These calculated values have been blurred a little, so none is exact

1. monoclinic HfO2, Ba on the Hf sublattice with a single W atom replacing Hf as its nearest neighbour: approximate HSE06 energy of the +1/0 transition above the valence band top 0.57 eV
2. monoclinic ZrO2, C_O-V_O complex: approximate HSE06 (remark: C_O–v_O(+6) may not be converged) transition level above valence band (+6/0) 2.24 eV
3. Hf0.5Zr0.5O2 in hafnia's polar orthorhombic form, with Hf and Zr in alternate (001) planes, complex of titanium replacing a hafnium atom and an Y_Zr substitution: approximate HSE06 energy of the 0/-1 transition above the valence band top 0.8 eV
4. rutile TiO2, first-neighbour pair formed by Mg at a site normally held by Ti and an interstitial H atom: approximate HSE06 (remark: sensitive to the host's soft mode; the host may rearrange around Mg_Ti–H_i(+1)) ε(+1/-1) − E_V -0.03 eV
5. cubic BN, V_B-V_N pair: approximate HSE06 +1/0 thermodynamic level (from VBM) 2.3 eV
6. 4H-SiC (P63mc), O on C's site next to interstitial H: approximate HSE06 +3/+1 level, VBM-referenced 0.44 eV
7. orthorhombic Si2N2O, single F atom replacing O paired with one H atom in an interstitial position at nearest-neighbour distance: approximate HSE06 (remark: the host may rearrange around F_O–H_i(0)) (0/-2) level measured from the valence band maximum 5.48 eV
8. wurtzite AlN (P63mc), Ca in place of one Al atom paired with a Hf atom occupying an Al site: approximate HSE06 (remark: at or just beyond a band edge in HSE06) transition level for -1/-2 relative to the VBM 6.31 eV
9. α-Al2O3, Si on Al's site next to a vacancy of Al: approximate HSE06 (remark: Si_Al–v_Al can rearrange into a lower defect) +1/0 level, VBM-referenced 1.28 eV
10. bixbyite In2O3, magnesium replacing an indium atom beside hafnium in place of one indium atom: approximate HSE06 energy of the +1/0 transition above the valence band top 0.46 eV
11. silicon, interstitial Na atom next to Au on the Si sublattice: approximate HSE06 transition level above valence band (0/-1) 0.73 eV
12. zinc-blende GaAs, Ga on As's site next to a vacancy of As: approximate HSE06 (remark: Ga_As–v_As can rearrange into a lower defect) transition level above valence band (+1/0) 1.12 eV
13. alpha-GaN, complex of a C_Ga substitution and a manganese atom occupying a gallium site: approximate HSE06 ε(+1/0) above the valence band maximum 0.89 eV
14. fluorite CaF2, O_F-O_F complex: approximate HSE06 location of ε(0/-2) above the valence band edge 5.17 eV
15. diamond-cubic Ge, As on Ge's site next to a vacancy of Ge: approximate HSE06 -1/-2 thermodynamic level (from VBM) 0.49 eV
16. alpha-quartz GeO2 (P3121), Hf_Ge-Y_Ge complex: approximate HSE06 (remark: the host may rearrange around Hf_Ge–Y_Ge(+1); a lower state of Hf_Ge–Y_Ge(+1) may be missing; the host may rearrange around Hf_Ge–Y_Ge(+2)) +2/+1 thermodynamic level (from VBM) 0.05 eV